Machine-learning estimates, not calculations

{"compound": "Be (10-11) on MgSiAs2 (001)", "method": "ML-r2SCAN+rVV10", "remark": "this method failed a lab check: work of separation", "work of separation W_sep [J m⁻²]": 1.71}
{"compound": "Nb2GaC (0001) on Pt3Ge (101)", "method": "ML-r2SCAN+rVV10", "work of separation W_sep [J m⁻²]": 5.06}
{"compound": "Im-3m Ir3Ge7(100) on Pm-3m Ti3InN(110)", "method": "ML-r2SCAN+rVV10", "work of separation W_sep [J m⁻²]": 4.17}
{"compound": "ZrSi2 (010) on Ta3AlC2 (0001)", "method": "ML-r2SCAN+rVV10", "work of separation W_sep [J m⁻²]": 5.26}
{"compound": "β-W (110) on Cd (0001)", "method": "ML-r2SCAN+rVV10", "work of separation W_sep [J m⁻²]": 2.75}
{"compound": "CoSi (111) on Ta2GaC (0001)", "method": "ML-r2SCAN+rVV10", "work of separation W_sep [J m⁻²]": 5.25}
{"compound": "CoGa3 (001) on BaZrO3 (100)", "method": "ML-r2SCAN+rVV10", "remark": "this method failed a lab check: work of separation", "work of separation W_sep [J m⁻²]": 1.5}
{"compound": "Ti3Se4 (10-10) on Sr2Nb2O7 (010)", "method": "ML-r2SCAN+rVV10", "remark": "this method failed a lab check: work of separation", "work of separation W_sep [J m⁻²]": 1.25}
{"compound": "P4/nmm CuMnAs(100) on F-43m BP(111)B", "method": "ML-r2SCAN+rVV10", "remark": "this method failed a lab check: work of separation", "work of separation W_sep [J m⁻²]": 1.84}
{"compound": "I4/mcm Mo5Ge3(101) on R-3c InBO3(10-11)", "method": "ML-r2SCAN+rVV10", "remark": "this method failed a lab check: work of separation", "work of separation W_sep [J m⁻²]": 2.01}
{"compound": "Fm-3m PtIn2(110) on P212121 BeO2H2(001)", "method": "ML-r2SCAN+rVV10", "remark": "this method failed a lab check: work of separation", "work of separation W_sep [J m⁻²]": 0.43}
{"compound": "BaAg5 (0001) on Ti6O (0001)", "method": "ML-r2SCAN+rVV10", "work of separation W_sep [J m⁻²]": 3.1}
{"compound": "cubic CdS (110) on Cu2S (101)", "method": "ML-r2SCAN+rVV10", "work of separation W_sep [J m⁻²]": 0.58}
{"compound": "bcc W (100) on Nb2GaC (10-10)", "method": "ML-r2SCAN+rVV10", "work of separation W_sep [J m⁻²]": 3.13}
{"compound": "Ca4P2O (101) on ZnSiO3 (100)", "method": "ML-r2SCAN+rVV10", "work of separation W_sep [J m⁻²]": 1.88}
{"compound": "CrB4 (101) on LaZn5 (10-10)", "method": "ML-r2SCAN+rVV10", "work of separation W_sep [J m⁻²]": 2.73}
{"compound": "CoAl (110) on Nd (0001)", "method": "ML-r2SCAN+rVV10", "work of separation W_sep [J m⁻²]": 3.06}
{"compound": "LaSb (100) on TaMoN (001)", "method": "ML-r2SCAN+rVV10", "work of separation W_sep [J m⁻²]": 1.16}
{"compound": "LiZn (110) on GdAlO3 (100)", "method": "ML-r2SCAN+rVV10", "remark": "this method failed a lab check: work of separation", "work of separation W_sep [J m⁻²]": 1.01}
{"compound": "Pmmn RuB2(110) on Cmcm NiB(111)", "method": "ML-r2SCAN+rVV10", "work of separation W_sep [J m⁻²]": 3.38}
{"compound": "Pnma Ni2Si(101) on P63/mmc Tb(10-10)", "method": "ML-r2SCAN+rVV10", "work of separation W_sep [J m⁻²]": 3.64}
{"compound": "Ti2Se (100) on ZrNi3 (10-11)", "method": "ML-r2SCAN+rVV10", "work of separation W_sep [J m⁻²]": 4.31}
{"compound": "CsBr (110) on CdSiAs2 (101)", "method": "ML-r2SCAN+rVV10", "work of separation W_sep [J m⁻²]": 0.37}
{"compound": "ZrS2 (0001) on AlNbO4 (20-1)", "method": "ML-r2SCAN+rVV10", "work of separation W_sep [J m⁻²]": 0.24}